Machine-learning estimates, not calculations

Task: estimate the ML-predicted HSE06 result for a S atom occupying an O site beside As replacing an O atom in wurtzite ZnO.
Answer: reaction energy gain for As_O(-1) + S_O(0) → As_O–S_O(-1) 0.05 eV

Q: What does ML-HSE06 give for a nearest-neighbor pair of a K interstitial and As in place of one Si atom in SiGe, ordered as zinc blende (the real alloy is random)?
A: The binding energy for all-neutral constituents is 0.13 eV.

Task: estimate the surrogate HSE06 result for Hf on Si's site next to Sr on Si's site in β-Si3N4 (P63/m).
Answer: binding energy (positive if they attract) (Hf_Si(0) + Sr_Si(-2) → Hf_Si–Sr_Si(-2)) 0.31 eV

Q: What does ML-HSE06 give for Sr occupying one Si site as a nearest neighbour of Ca at a site normally held by Si in zircon, ZrSiO4?
A: The binding energy (positive if they attract) (Ca_Si(-2) + Sr_Si(-2) → Ca_Si–Sr_Si(-4)) is -1.01 eV.